A fitted model's guesses for materials that may not exist (not calculations):

ML-r2SCAN run on Mg4Co7Ru6 (Im-3m) finished: average linear thermal expansivity at room temperature = 10.6 ×10⁻⁶ K⁻¹
ML-r2SCAN run on LiSc2NbN4(100) slab (Fmm2, No. 42) finished: surface energy σ = 1.27 J/m2
ML-r2SCAN+rVV10 run on Cs2BaBeTe4(-113) slab (P-1, No. 2), from the bulk band edges finished: E_vac − E_VBM = 4.01 eV
ML-r2SCAN run on Ba2MgO3 (Fddd) finished: rigidity modulus = 31.7 GPa
ML-r2SCAN run on Sc3Al3C (I-4c2) finished: estimated band-gap energy = 0.00 eV
ML-r2SCAN run on La5Y10Cu12Ge20Rh8 (Immm), (100) surface finished: work function = 3.94 eV
ML-r2SCAN+U run on Li2Co3F8 (C2/m, No. 12) finished: conduction-band effective mass = 24.1 m_e
ML-r2SCAN+rVV10 run on Ga(010)/WO3(010) (remark: this method failed a lab check) finished: work of separation W_sep = 0.80 J/m2
ML-r2SCAN run on CaNi2Cu2Al (Cmmm, No. 65) finished: electrical resistivity at 300 K = 9.8 uOhm cm
ML-r2SCAN run on CaPdGe3 (I4mm) finished: estimated band-gap energy = 0.00 eV
ML-r2SCAN+rVV10 run on a-Te0.61Ga0.21Al0.18 (remark: a learned potential made the glass) finished: formation energy per atom = -0.30 eV atom⁻¹
ML-r2SCAN with HSE06 band edges run on Sc5Sn3/N-terminated diamond(100) Schottky contact (remark: this method failed a lab check) finished: Schottky barrier Φ_n = 3.47 eV
ML-r2SCAN with HSE06 band edges run on CuGa3As2Se2 (P-4m2, No. 115), Mg substituting for Cu, under the most favorable growth conditions for the defect (remark: further charges may be stable) finished: formation energy with the Fermi level at midgap = 0.33 eV
ML-r2SCAN+rVV10 run on tetragonal CuInS2(110)/tetragonal Ni2B(101) interface (remark: this method failed a lab check) finished: work of separation W_sep = 2.05 J/m2
ML-r2SCAN run on Ca2MoRh2O8 (C2/c, No. 15) finished: formation energy from the elements = -2.06 eV atom⁻¹
ML-r2SCAN+rVV10 run on NiCoMnMo4Fe7N7Se2S6Cl6 (P-3), (0001) surface finished: surface energy σ = 0.13 J/m2
ML-r2SCAN+rVV10 run on Ni(001)/HfSi(210) (remark: this method failed a lab check) finished: work of separation W_sep = 4.22 J/m2
ML-HSE06 run on Cs3Mn2I2Cl5 (I4/mmm, No. 139) finished: estimated band-gap energy = 4.73 eV
ML-r2SCAN run on Ca3Ga2Al4 (C2/m, No. 12) finished: electrical resistivity at 300 K = 37.5 uOhm cm
ML-r2SCAN+rVV10 run on Al(111)/MoO2(100) (remark: this method failed a lab check) finished: work of separation W_sep = 1.79 J/m2
ML-r2SCAN run on Ru3ScSi8(0001) slab (R32, No. 155) finished: work function = 4.40 eV
ML-HSE06 + SOC run on interface of Al0.375In0.625As with In0.75Al0.25As0.25P0.75, strained to InP (001) (remark: this method failed a lab check) finished: VBO (In0.625Al0.375As relative to In0.75Al0.25As0.25P0.75) = 0.25 eV
ML-r2SCAN run on Sc4Rh5Al (P4/mmm, No. 123) finished: plasma frequency = 3.59 eV
ML-r2SCAN+rVV10 run on TaS2–1L-BiOI interface finished: W_ad (unrelaxed) = 0.25 J/m2